Estimated by a model fitted to DFT

With surrogate HSE06, we obtain for Al on Zn's site next to O on Zn's site in crystalline InGaZnO4, with Ga and Zn ordered in rows a E_B (neutral) of 0.96 eV.
Calculations on one O atom in an interstitial position next to substitutional Mg on the Zr site in monoclinic ZrO2 with surrogate HSE06 yield a binding energy associated with Mg_Zr(0) + O_i(0) → Mg_Zr–O_i(0) of 1.25 eV.
With ML-estimated HSE06, we obtain for the Bi_C-H_Si complex in 4H-SiC (P63mc) an energy lowering upon pairing, Bi_C(+1) + H_Si(-2) → Bi_C–H_Si(-1) of 3.78 eV.
Calculations on Be on Hf's site next to Mg on Hf's site in ferroelectric orthorhombic HfO2 with ML-predicted HSE06 yield a binding energy evaluated at mid-gap of -0.4 eV.
With ML-estimated HSE06, we obtain for the Ga_Si-Cu_i pair in zinc-blende SiGe (F-43m) (an ordered alloy) a binding energy (positive if they attract) (between neutral defects) of 1.55 eV.
With estimated HSE06, we obtain for the nearest-neighbour configuration of a single F interstitial and an extra Li atom between lattice sites in theta-Al2O3 a pair binding energy at total charge +1 of 0.32 eV.
Calculations on the complex formed by a carbon-on-oxygen substitution and vanadium at an interstitial site in cubic Y₂O₃ (Ia-3) with surrogate HSE yield a binding energy ((C_O–vanadiumᵢ)⁸⁺ formed from C_O⁶⁺ + vanadiumᵢ²⁺, energy cost of separating the pair) of -2.29 eV.
Calculations on a nearest-neighbor pair of substitutional Zn on the Ga sublattice and substitutional Se on the N sublattice in wurtzite GaN with ML-predicted HSE06 yield a pair binding energy for a Fermi level at the valence band's top of 0.5 eV.
Calculations on the 1NN complex of Al on the Ge sublattice with a single C atom replacing O in rutile GeO2 (P42/mnm) with estimated HSE06 yield a pair binding energy for a Fermi level at mid-gap of 0.82 eV.
With estimated HSE06, we obtain for the As_Te substitutional defect immediately neighbouring the Mg-on-Cd substitution in zinc-blende CdTe a charge-conserving binding energy for As_Te(-1) + Mg_Cd(0) → As_Te–Mg_Cd(-1) of 0.16 eV.
With ML-estimated HSE06, we obtain for Si on Ti's site next to a vacancy of Ti in tetragonal SrTiO3 a charge-neutral pair binding energy of 0.22 eV.
With ML-estimated HSE06, we obtain for a complex of one Ag atom in place of a host In atom and an interstitial F atom at nearest-neighbour separation in bixbyite In2O3 (Ia-3) a binding energy (positive if they attract) (Ag_In(-2) + F_i(-1) → Ag_In–F_i(-3)) of -0.58 eV.
With estimated HSE06, we obtain for a Be_Al substitution paired with Sc at an Al site in B3 AlAs a binding energy (positive if they attract) (Fermi level at the valence band's top) of 0.06 eV.
Calculations on the Be-on-C substitution next to Pt on the C sublattice in diamond with ML-estimated HSE06 yield a neutral complex dissociation energy of 5.89 eV.
With surrogate HSE06, we obtain for La on Si's site next to interstitial H in β-Si3N4 a charge-conserving binding energy for La_Si(-1) + H_i(-1) → La_Si–H_i(-2) of -0.21 eV.
With ML-HSE06, we obtain for a nearest-neighbor pair of Zr at a Sc site and Zn substituting for Sc in cubic Sc2O3 (Ia-3) a stabilization energy of the pair in Zn_Sc(+1) + Zr_Sc(+1) → Zn_Sc–Zr_Sc(+2) of -0.05 eV.
With ML-HSE06, we obtain for the Y_Si-Zr_Si pair in Si2N2O (Cmc21) a binding energy (positive if they attract) (Y_Si(+1) + Zr_Si(0) → Y_Si–Zr_Si(+1)) of 0.63 eV.
With ML-HSE06, we obtain for a complex of Te replacing a S atom and a C interstitial in zinc-blende ZnS (F-43m) a binding energy (positive if they attract) (Fermi level at mid-gap) of 0.43 eV.
Calculations on the Mo vacancy paired with a Fe interstitial in 2H-MoS2 (P63/mmc) with ML-predicted HSE06 yield an energy released by the reaction v_Mo(-2) + Fe_i(+1) → v_Mo–Fe_i(-1) of 2.72 eV.
Calculations on a Cd_Zr substitution paired with a Li_Zr substitution in Hf0.5Zr0.5O2 in hafnia's polar orthorhombic form, with Hf and Zr in alternate (001) planes with estimated HSE06 yield an energy lowering upon pairing, Cd_Zr(0) + Li_Zr(+1) → Cd_Zr–Li_Zr(+1) of 1.2 eV.
With ML-estimated HSE06, we obtain for a complex of a Co interstitial and a Li interstitial in diamond cubic Si (Fd-3m) a stabilization energy of the pair in Co_i(0) + Li_i(+1) → Co_i–Li_i(+1) of 0.13 eV.
With surrogate HSE06, we obtain for Al on B's site next to Cd on B's site in cubic BN a binding energy (positive if they attract) (between neutral defects) of 0.04 eV.
With ML-predicted HSE06, we obtain for the Zn_Ga-N_i complex in zinc-blende GaAs (F-43m) a pair binding energy for a Fermi level at the conduction band's bottom of -0.29 eV.
Calculations on the Ta_Ga substitutional defect immediately neighbouring interstitial K in β-Ga2O3 with ML-HSE06 yield a binding energy (positive if they attract) (Ta_Ga(+2) + K_i(+1) → Ta_Ga–K_i(+3)) of -0.67 eV.